crystal & space group & method & vibrational free energy F$_{vib}$ at T = 600 K [meV/atom] \\
\hline
Ag$_2$AcInS$_4$ & I$\bar{4}$ & ML-r²SCAN & -197 \\
Sr$_3$YAl$_{12}$HgB$_3$ & Amm2 & ML-r²SCAN & -106 \\
Cs3SbSe3 & P213 & ML-r²SCAN+rVV10 & -282 \\
Rb$_2$HfF$_6$ & C2/m & ML-r²SCAN & -149 \\
Zn$_2$In$_5$SiAgTe$_{10}$S$_2$ & P$\bar{1}$ & ML-r²SCAN+rVV10 & -216 \\
BaZrGe$_2$O$_7$ & C2 & ML-r²SCAN & -51 \\
Cr$_5$B$_3$ & I4/mcm & ML-r²SCAN & -18 \\
CoAl$_4$B$_2$O$_{10}$ & P2$_1$/c & ML-r²SCAN+U & 36 \\
Ti$_2$Sb$_5$ & P4/mbm & ML-r²SCAN & -187 \\
SrHf$_2$O$_5$ & C2/m & ML-r²SCAN & -73 \\
NaErS$_2$ & R$\bar{3}$m & ML-r²SCAN+rVV10 & -143 \\
PbLa$_2$O$_2$ & I4/mmm & ML-r²SCAN & -160 \\
Sc$_{12}$Nb$_2$Bi$_3$Se$_7$ & Pma2 & ML-r²SCAN & -159 \\
Ca$_3$Ge$_3$MoWO$_{12}$ & P1 & ML-r²SCAN+U & -49 \\
Cd$_2$GeSiN$_4$ & P4$_1$2$_1$2 & ML-r²SCAN & -31 \\
La2Hf3Ge5Sb5 & P4/nmm & ML-r²SCAN & -194 \\
orthorhombic ZrRuP & - & ML-r²SCAN & -112 \\
Rb₅ThF₉ & Cmc2₁, #36 & ML-r²SCAN & -178 \\
RaGe(AsO$_4$)$_2$ & C2/m & ML-r²SCAN & -43 \\
Ca$_2$Ag$_2$AsN & P$\bar{6}$m2 & ML-r²SCAN+rVV10 & -164 \\
BaCaGeS4 & R-3m & ML-r²SCAN+rVV10 & -149 \\
Sb$_2$(OH)$_3$I & C2/m & ML-r²SCAN+U & -8 \\
Cd$_2$TaN$_3$ & P1 & ML-r²SCAN & -85 \\
Sr$_2$Ge$_3$O$_8$ & C2/m & ML-r²SCAN & -38 \\
Cu$_2$HgSnS$_3$Se & Cm & ML-r²SCAN+rVV10 & -177 \\
Tm(OH)$_2$F & Pnma & ML-r²SCAN+rVV10 & 51 \\
RbTl3I4 & P213 & ML-r²SCAN+rVV10 & -310 \\
Ba$_3$ZnO$_4$ & P$\bar{4}$3m & ML-r²SCAN & -143 \\
Fe(N$_3$)$_2$ & P2$_1$/c & ML-r²SCAN+rVV10 & 8 \\
Ba$_9$Nb$_4$In$_3$As$_3$O$_{19}$ & P6$_3$mc & ML-r²SCAN & -110 \\
C$_{11}$H$_{11}$NO$_5$Zn & P2$_1$ & ML-r²SCAN+rVV10 & 136 \\
CaLu$_2$Cl$_8$ & C2/c & ML-r²SCAN+rVV10 & -176 \\